Surrogate-model predictions

cubic InP(100)/zinc-blende ZnTe(110) stack by estimated r2SCAN+rVV10 → ideal work of separation 0.6 J/m^2
hexagonal Pr(0001)/orthorhombic Ru5Si3(010) stack by estimated r2SCAN+rVV10 → ideal work of separation 3.73 J/m^2
orthorhombic NaAlF4(010)/tetragonal BaMoO4(101) stack by estimated r2SCAN+rVV10 → ideal work of separation 0.55 J/m^2
Pm-3m SrTl(111) on Cmcm Fe3Al2Si4(010) by estimated r2SCAN+rVV10 → ideal work of separation 1.93 J/m^2
Ir(111) in contact with HfN(110) by estimated r2SCAN+rVV10 (remark: this method has passed no lab check, and failed one on pairs that react) → ideal work of separation 4.26 J/m^2
orthorhombic YCuS2(100)/rhombohedral RbLaO2(0001) stack by estimated r2SCAN+rVV10 → ideal work of separation 0.27 J/m^2
TaN(11-20) [P-62m]/cubic Ca(110) stack by estimated r2SCAN+rVV10 → ideal work of separation 2.06 J/m^2
trigonal SnSe2(0001)/ε-GaSe(0001) stack by estimated r2SCAN+rVV10 → ideal work of separation 0.29 J/m^2